Properties predicted by machine learning (not simulated directly).

Calculations on Tl3Ni(CO3)(PO4) (space group P21) with ML-r2SCAN+U and HSE06 yield a largest longitudinal component of the piezoelectric stress tensor in any direction of 0.32 C m⁻².